Estimates, from a fitted model

Table. ML-estimated formation enthalpy per atom [eV/atom].
GdSn₂Pd₂ is -0.82
Ir₂FeGe is -0.21
Hf2N2O is -2.47
ScB₃O₆ is -3.03
RbBrCl₆ is -0.65
CsAuBr₄ is -0.88
Tm₃Bi is -0.60
RbI2F3 is -1.60
Fe₂O is -0.80
Nb₃N₂ is -1.03
TiRh2 is -0.62
Dy₂Cd₁₇ is -0.19
TaCo₂Sn is -0.24
AlCrO3 is -2.91
Br₃Lu is -2.12
Co₂Cl₆ is -0.87